ML-r2SCAN+rVV10 gives Zn(0001) on Nb-ended NbB2(0001) (aluminium diboride structure) (remark: this method failed a lab check) a work of adhesion (at most twice the metal's surface energy) of 1.14 J/m².